Machine-learning estimates, not calculations

Q: What does estimated r2SCAN+rVV10 give for I4/mcm CoSn2(100) on Pnnm PtO2(010) (remark: this method failed a lab check: work of separation)?
A: The work of separation is 3 J/m².

Q: What does estimated r2SCAN+rVV10 give for CoAl(110)/PrH2(111)?
A: The work of separation is 2 J/m².

Task: estimate the estimated r2SCAN+rVV10 result for cubic TaN(100)/ZnTe(100) (remark: this method failed a lab check: work of separation).
Answer: work of separation 1.2 J/m²

Q: What does estimated r2SCAN+rVV10 give for CaGe2O5(010)/LaN(100)?
A: The work of separation is 0.7 J/m².

Task: estimate the estimated r2SCAN+rVV10 result for P63/mmc Cr2AlC(0001) on P2/c MgWO4(010) (remark: this method failed a lab check: work of separation).
Answer: work of separation 1.5 J/m²

Q: What does estimated r2SCAN+rVV10 give for RuB2(110)/ZrTe(10-10)?
A: The work of separation is 1 J/m².

Task: estimate the estimated r2SCAN+rVV10 result for Zr2InN(0001)/TiIr3(100).
Answer: work of separation 6.3 J/m²

Task: estimate the estimated r2SCAN+rVV10 result for Pd4Se(100)/ZnGa2O4(111) (remark: this method failed a lab check: work of separation).
Answer: work of separation 2.6 J/m²

Task: estimate the estimated r2SCAN+rVV10 result for Fm-3m LaSb(100) on Fd-3m ScNi2(110).
Answer: work of separation 2.2 J/m²

Q: What does estimated r2SCAN+rVV10 give for NiAl(110)/c-BN(110) (remark: this method failed a lab check: work of separation)?
A: The work of separation is 1.4 J/m².

Q: What does estimated r2SCAN+rVV10 give for RuAl(100)/SrHg(100)?
A: The work of separation is 2.8 J/m².

Q: What does estimated r2SCAN+rVV10 give for AgMg(110) on TaN(11−20) (ε-TaN structure) (remark: this method has passed no lab check, and failed one on pairs that react)?
A: The work of separation is 1.6 J/m².

Task: estimate the estimated r2SCAN+rVV10 result for Ni2Si(001)/MgH2(100) (remark: this method failed a lab check: work of separation).
Answer: work of separation 2 J/m²

Task: estimate the estimated r2SCAN+rVV10 result for V(100)/SrZn2P2(0001) (remark: this method failed a lab check: work of separation).
Answer: work of separation 2.8 J/m²

Q: What does estimated r2SCAN+rVV10 give for In(101)/hexagonal NbN(10-12)?
A: The work of separation is 2.6 J/m².

Q: What does estimated r2SCAN+rVV10 give for V3B4(112)/K2UO4(001) (remark: this method failed a lab check: work of separation)?
A: The work of separation is 0.7 J/m².

Task: estimate the estimated r2SCAN+rVV10 result for TbHg(110)/Ba3GeO(010) (remark: this method failed a lab check: work of separation).
Answer: work of separation 1.1 J/m²

Task: estimate the estimated r2SCAN+rVV10 result for R3m NiS(10-11) on Fm-3m NiSi2(111).
Answer: work of separation 1.6 J/m²

Q: What does estimated r2SCAN+rVV10 give for I4/mmm In(001) on Ibam Ba2ZnAs2(010) (remark: this method failed a lab check: work of separation)?
A: The work of separation is 0.8 J/m².

Q: What does estimated r2SCAN+rVV10 give for CoSn2(100)/PdGe(111)?
A: The work of separation is 2 J/m².

Task: estimate the estimated r2SCAN+rVV10 result for Ta4AlC3(0001)/Si2N2O(110) (remark: this method failed a lab check: work of separation).
Answer: work of separation 2.5 J/m²

Task: estimate the estimated r2SCAN+rVV10 result for BaAg5(0001)/Ag(110).
Answer: work of separation 1.9 J/m²

Task: estimate the estimated r2SCAN+rVV10 result for InTe(110)/Ir2Si(001).
Answer: work of separation 2 J/m²

Task: estimate the estimated r2SCAN+rVV10 result for BaAg5(10-10)/CsN3(110) (remark: this method failed a lab check: work of separation).
Answer: work of separation 0.2 J/m²

Q: What does estimated r2SCAN+rVV10 give for a film of Ca(001) on ruthenium diboride-structured RuB2(110) (remark: this method has passed no lab check, and failed one on pairs that react)?
A: The work of separation is 2.5 J/m².

Task: estimate the estimated r2SCAN+rVV10 result for GaAs(110)/SrCl2(110).
Answer: work of separation 0.4 J/m²

Task: estimate the estimated r2SCAN+rVV10 result for HfIr3(100)/LaZn5(0001).
Answer: work of separation 4.7 J/m²

Task: estimate the estimated r2SCAN+rVV10 result for Sr2Ru3O10(100)/TiB2(10-11).
Answer: work of separation 2.7 J/m²

Task: estimate the estimated r2SCAN+rVV10 result for R-3m CuCrO2(1-102) on P3121 Te(10-10).
Answer: work of separation 0.6 J/m²

Task: estimate the estimated r2SCAN+rVV10 result for ScB2(0001)/Ba4Sb2O(001) (remark: this method failed a lab check: work of separation).
Answer: work of separation 1.4 J/m²

Task: estimate the estimated r2SCAN+rVV10 result for HoTl(111)/OsP2(010) (remark: this method failed a lab check: work of separation).
Answer: work of separation 2.6 J/m²

Q: What does estimated r2SCAN+rVV10 give for Ta5Si3(101)/Pd7Se4(100)?
A: The work of separation is 4.1 J/m².